Rough figures, taken from calculations and perturbed at random

[approximate HSE06] monoclinic HfO2 (P21/c), Si on the Hf sublattice directly beside C substituting for O: +2/-2 thermodynamic level (from VBM) = 2.85 eV
[approximate HSE06] 4H-SiC (P63mc), F_C substitutional defect and a single B atom replacing C side by side: E_B (neutral) = 3.78 eV
[approximate HSE06] wurtzite GaN, F at a N site next to a Fe atom occupying a Ga site: binding energy (positive if they attract) (F_N(+2) + Fe_Ga(-1) → F_N–Fe_Ga(+1)) = 1.72 eV
[approximate HSE06] alpha-Al2O3, complex of Ca at an Al site and a Hf atom occupying an Al site: position of the 0/-1 level above the VBM = 7.6 eV
[approximate HSE06] monoclinic ZrO2 (P21/c), gallium in place of one zirconium atom paired with a germanium atom occupying a zirconium site (remark: the host may rearrange around Ga_Zr–Ge_Zr(+2); the host may rearrange around Ga_Zr(+1)): stabilization energy of the pair in Ga_Zr(+1) + Ge_Zr(+1) → Ga_Zr–Ge_Zr(+2) = 0.08 eV